Compound & Space group & System & Functional & Remark & Result \\
\hline
Ba$_7$CdAl$_{16}$O$_{32}$ & P1, #1 & - & ML-r2SCAN & - & effective hole mass 12.3 m_0 \\
(001)-oriented CaZn$_9$Au$_4$ surface & I4/mcm, #140 & - & ML-r2SCAN & - & surface energy per unit area 0.99 J/m² \\
(21$\bar{3}$1)-oriented Y$_2$MgPd$_3$ surface & R$\bar{3}$m, #166 & - & ML-r2SCAN & - & E$_{vac}$ − E$_F$ 3.28 eV \\
(10$\bar{1}$)-oriented CsKCuPO$_4$ surface & P2$_1$/c, #14 & - & ML-r2SCAN & - & surface energy per unit area 0.25 J/m² \\
(001)-oriented LaAgPd$_5$HfF$_8$ surface & Pmmm, #47 & - & an ML model of the study of adsorption in HSE06 (starting from r2SCAN's structures) & - & ΔE$_{ads}$(OH) at the HSE06 level 0.82 eV \\
Pb$_8$Zr$_7$TcO$_{24}$ & R3, #146 & - & ML-r2SCAN & - & formation energy from the elements -2.54 eV atom⁻¹ \\
Ru (0001) in contact with Sr$_2$TiO$_4$ (001) & - & - & ML-r2SCAN+rVV10 with HSE06 band edges & - & n-type SBH 0.83 eV \\
HfCdCo2F10 & P-421c & (112) surface & ML-r2SCAN+U & - & valence band maximum below the vacuum level 7.08 eV \\
Nb2MoO6 & P2/c & - & ML-r2SCAN+U & - & effective hole mass 2.88 m_0 \\
HgIn4As4Se & R3m & N on Se's site & ML-r2SCAN+rVV10 with HSE06 band edges & further charges may be stable & acceptor ionization energy (0/−) 0.01 eV \\
Sb$_{24}$Ge$_{14}$Se$_{53}$Te$_9$ glass & - & - & ML-r2SCAN+rVV10 & a learned potential made the glass & formation energy E$_f$ -0.16 eV atom⁻¹ \\
Tl2Sb2SeS3 & P-1 & Tl vacancy, in the growth that favours it most & ML-r2SCAN with HSE06 band edges & further charges may be stable & defect formation energy with E$_F$ halfway between the VBM and CBM 0.14 eV \\
orthorhombic barium disilicate & - & point defect La$_\text{Ba}$, in the growth limit that most favours this defect & ML-r2SCAN with HSE06 band edges & further charges may be stable & defect formation energy with E$_F$ halfway between the VBM and CBM -0.65 eV \\
23.8K$_2$O–46.2ZrO$_2$–16.1La$_2$O$_3$–14PbO glass (mol%) & - & - & ML-r2SCAN with HSE06's shift & a learned potential made the glass; this method failed a lab check & estimated Tauc optical gap 3.96 eV \\
magnesium pyrovanadate (Mg$_2$V$_2$O$_7$) & C2/m, #12 & - & ML-r2SCAN & - & static dielectric constant ε$_0$ 17.1 \\
magnesium germanium nitride (MgGeN$_2$) & Pna2$_1$, #33 & point defect Zn$_\text{Mg}$ & ML-r2SCAN with HSE06 band edges & further charges may be stable & acceptor ionization energy (0/−) 4.49 eV \\
SrCo$_2$GeN & Cmcm, #63 & - & ML-r2SCAN & - & estimated band gap 0.00 eV \\
Na2CaRu4P4 & I4/mmm & (001) surface & ML-r2SCAN & - & E$_{vac}$ − E$_F$ 2.10 eV \\
As$_{24}$Te$_{76}$ glass & - & - & ML-r2SCAN with HSE06's shift & a learned potential made the glass; this method failed a lab check & estimated Tauc optical gap 0.61 eV \\
HfSiSe2 & Pnma & - & ML-r2SCAN & - & modulus of rigidity (G) 33.1 GPa \\
Si$_{0.55}$Mg$_{0.34}$Ba$_{0.11}$O$_{0.505}$N$_{0.697}$ glass & - & - & ML-r2SCAN+rVV10 & a learned potential made the glass & Young modulus 129 GPa \\
TiMo5Os2 & P63/mmc & - & ML-r2SCAN & - & estimated band gap 0.00 eV \\
neodymium niobate (NdNbO$_4$) & C2/c, #15 & - & ML-r2SCAN & 4f levels left out & estimated band gap 4.25 eV \\
LaGaO$_3$–BaSnO$_3$ heterointerface on a (001) KTaO$_3$ substrate & - & - & an ML model of a dielectric-dependent hybrid + spin-orbit coupling & this method failed a lab check & valence band offset E$_v$(LaGaO$_3$) − E$_v$(BaSnO$_3$) 0.58 eV \\
amorphous Si38Y33Al29 oxynitride with 50% N & - & - & ML-r2SCAN+rVV10 & a learned potential made the glass & formation energy E$_f$ -2.36 eV atom⁻¹ \\
single-layer PdSe$_2$ on a TiN (110) electrode & - & - & ML-r2SCAN+rVV10 & - & unrelaxed W$_{sep}$ 2.72 J/m² \\
AgSbO$_3$–CaGeO$_3$ heterointerface on a (001) KNbO$_3$ substrate & - & - & an ML model of a dielectric-dependent hybrid + spin-orbit coupling & this method failed a lab check & conduction band offset E$_c$(CaGeO$_3$) − E$_c$(AgSbO$_3$) 1.84 eV \\
P21/c Ca3WO6(010) on P-3m1 AgScSe2(10-10) & - & - & ML-r2SCAN+rVV10 & this method failed a lab check & ideal work of separation (W$_{sep}$) 1.36 J/m² \\
KAlO2 & I-42d & Ga on Al's site, in the growth that favours it most & ML-r2SCAN with HSE06 band edges & further charges may be stable & defect formation energy with E$_F$ halfway between the VBM and CBM -0.02 eV \\
K$_2$Te (110) [Fm$\bar{3}$m] with a SrF$_2$ (110) [Fm$\bar{3}$m] overlayer & - & - & ML-r2SCAN+rVV10 & this method failed a lab check & ideal work of separation (W$_{sep}$) 0.49 J/m² \\
In0.6875Al0.0625Ga0.25As/In0.5625Al0.4375As on GaSb(110) & - & - & ML-HSE06 + spin-orbit coupling & this method failed a lab check & conduction band offset E$_c$(In$_{0.5625}$Al$_{0.4375}$As) − E$_c$(In$_{0.6875}$Al$_{0.0625}$Ga$_{0.25}$As) 0.39 eV \\
Ba$_2$In$_2$Sn & Immm, #71 & - & ML-PBEsol & - & electron-phonon resistivity at 300 K 70 μΩ·cm \\